Approximate values from a learned model for possibly hypothetical materials (not first-principles results)

1. Tl(0001) on Pt-ended PtCoO2(0001) (delafossite structure): ML-r²SCAN+rVV10 (remark: this method failed a lab check) work of separation 3.3 J/m²
2. Al(111) [Fm-3m] deposited on KH(110) [Fm-3m]: ML-r²SCAN+rVV10 with HSE06 band edges (remark: this method failed a lab check) electron barrier 1.0 eV